Machine-learning estimates for real and hypothetical materials (not first-principles results):

With ML-r2SCAN+rVV10 with HSE06 band edges, we obtain for the interface between Pt(111) and SrF2(111) an Ec − EF at the interface of 4.73 eV.
Calculations on a crystalline W3MoC4 electrode on HfO2 with ML-r²SCAN (remark: a learned potential made the glass) yield a rigid work of separation of 1.62 J/m^2.